ML estimates (not first-principles results):

Li(110) on TiAl-ended Ti3AlN(001) (antiperovskite structure)
functional: ML-r2SCAN+rVV10
remark: this method failed a lab check
contact angle: 0 degrees

nickel monoaluminide (110) on top of disilicon dinitride oxide (110)
functional: ML-r2SCAN+rVV10
remark: this method failed a lab check
contact angle: 99 degrees

nickel(111) on top of Si-terminated ruthenium monosilicide (111)
functional: ML-r2SCAN+rVV10
remark: this method failed a lab check
contact angle: 61 degrees

Pt3Sn(111) on top of barium fluoride (110)
functional: ML-r2SCAN+rVV10
remark: this method failed a lab check
contact angle: 135 degrees

aluminum(111) on top of diplatinum silicide (112)
functional: ML-r2SCAN+rVV10
remark: this method failed a lab check
contact angle: 1 degrees

rhodium(111) on top of tantalum(V) nitride (011)
functional: ML-r2SCAN+rVV10
remark: this method failed a lab check
contact angle: 102 degrees

lead(111) on top of zinc fluoride (110)
functional: ML-r2SCAN+rVV10
remark: this method failed a lab check
contact angle: 93 degrees

copper(111) on top of C54-structured titanium disilicide (001)
functional: ML-r2SCAN+rVV10
remark: this method failed a lab check
contact angle: 42 degrees

iron(110) on top of magnesium aluminate (001)
functional: ML-r2SCAN+rVV10
remark: this method failed a lab check
contact angle: 131 degrees

CuZn(110) on TiSi2(010) (C49 structure)
functional: ML-r2SCAN+rVV10
remark: this method failed a lab check
contact angle: 49 degrees

cadmium(0001) on top of sodium fluoride (001)
functional: ML-r2SCAN+rVV10
remark: this method failed a lab check
contact angle: 110 degrees

ruthenium(0001) on top of SrO-terminated strontium titanate (001)
functional: ML-r2SCAN+rVV10
remark: this method failed a lab check
contact angle: 136 degrees